{"formula": "Si₂₂.₂Ti₇.₂Al₄.₈O₆₅.₉ glass", "xc": "ML-r2SCAN+rVV10", "remark": "a learned potential made the glass", "density [g/cm³]": 2.51}
{"formula": "Si₂₄.₈B₁₃.₂Ba₄.₇O₂₃.₅N₃₃.₈ glass", "xc": "ML-r2SCAN+rVV10", "remark": "a learned potential made the glass", "density [g/cm³]": 2.96}
{"formula": "La₃₀.₁Y₇.₃Ba₃.₃O₅₉.₃ glass", "xc": "ML-r2SCAN+rVV10", "remark": "a learned potential made the glass", "density [g/cm³]": 5.91}
{"formula": "Nb₁₅.₇P₁₁.₁Ta₁.₇O₇₁.₄ glass", "xc": "ML-r2SCAN+rVV10", "remark": "a learned potential made the glass", "density [g/cm³]": 3.73}